Output of a DFT surrogate for materials that may not exist (not first-principles results)

Calculations on ordered PdHf₀.₇₅Ti₀.₂₅(114) surface in I4/mmm, #139 with ML-RPBE yield a ΔE_S (RPBE) of -2.87 eV.